The following values are all machine-learning estimates of the named functional's results, rather than calculations or measurements. Some random noise has been added.

Based on surrogate r²SCAN, the interface segregation energy (lowest-energy interface site minus semiconductor bulk site) for Cl at an interstitial site at the Ge(100) face beneath a layer of Mo3Ge (A15) (remark: an idealized interface) is estimated at about -3.3 eV.
When NiAl(110) on Si-terminated CoSi(111) with Cl at an areal density of 3.0 nm^-2 where the two meet (remark: not checked against measurements) is treated with surrogate r²SCAN, the relaxed work of adhesion is 1.1 J/m².
Surrogate HSE | Zr at an interstitial site neighboring a Si-for-O substitution in InGaZnO₄ (P2/m, ordered alloy) | association energy for neutral defects (energy cost of separating the pair) | 1.97 eV
Surrogate r²SCAN | the ReSi/SiGe(100) heterointerface hosting the Sc interstitial (remark: an idealized interface) | segregation energy | about -2.2 eV
For the segregation energy of Ge occupying one Si site at the plane of contact between Cu and Si(111) (remark: an idealized interface), surrogate r²SCAN yields 0.09 eV.
In the surrogate HSE description of a complex of a substitutional hafnium dopant and a substitutional arsenic dopant (Hf_Ge–As_Ge) in diamond-cubic Ge, the association energy for neutral pair from neutral constituents (positive if bound) is 1.4 eV.
Using surrogate r²SCAN, we find that the work of separation for Pt(001) deposited over N at a coverage of 2/3 ML on SrMoO4(112) (remark: not checked against measurements) is 0.1 J/m².
The total binding energy (energy released on assembling the neutral cluster from isolated neutral defects) for a cluster of three C substituted next to a vacancy in diamond-cubic germanium, according to surrogate HSE, is about 0.5 eV.
At the surrogate HSE level, the association energy for neutral pair from neutral constituents (energy cost of separating the pair) for the vacancy-platinum pair (VMg–PtMg) in B1 magnesium oxide is 4.04 eV.
The surrogate r²SCAN functional places the energy of segregation (dopant at the optimal interface site minus dopant in the semiconductor) for an interstitial Cu atom at the plane of contact between TaCr2 and Ge(100) (remark: an idealized interface) at -1.9 eV.
For the interface between Ag(111) and LiAlO2(100) containing 4.7e14 atoms/cm² of H (remark: this method failed a lab check: a work of adhesion's change between two substrates), the work of separation after relaxation expected from surrogate r2SCAN+rVV10 is about 0.3 J/m².
We consider substitutional Se on the Si site placed at the WIr-on-SiGe(100) interface (remark: an idealized interface), for which the surrogate r²SCAN segregation energy (minimum dopant energy over interface sites minus its energy within the semiconductor) is -2.0 eV.
Checked the surrogate r²SCAN segregation energy per dopant atom for an extra H atom between lattice sites in the interfacial region of AuCu3/Si(100) (remark: an idealized interface) and got -0.4 eV.
The predicted defect binding energy (pair and separate parts all uncharged, positive means bound) for a single As atom replacing Se directly beside one O atom in place of a host Se atom in 1L MoSe2, using surrogate HSE, is 0.5 eV.
Q: What is the surrogate HSE complex binding energy (sum of the two neutral formation energies minus that of the neutral pair) for the 1NN complex of one Co atom adsorbed on the sheet with substitutional P on the Mo site in 1L MoSe2? A: 4.30 eV.
Going by surrogate HSE, the binding energy (positive if they attract) (between neutral defects) for a Sb-for-O substitution paired with the Ag interstitial ($\mathrm{Sb_{O}}$–$\mathrm{Ag_{i}}$) in alpha-Al$_2$O$_3$ should be 4.7 eV.
Entry for Be occupying one Si site at the interface of Pt2Sn3 (relaxed from COD 1522860) on Si(110) (remark: an idealized interface): surrogate r²SCAN segregation energy (minimum dopant energy over interface sites minus its energy within the semiconductor) = about -1.4 eV.
The short answer is that the surrogate HSE neutral-pair binding energy (positive when the pair is more stable than its separate neutral parts) for a defect pair in 1L MoS2 with F occupying one S site next to an extra C atom on the monolayer is 2.3 eV.
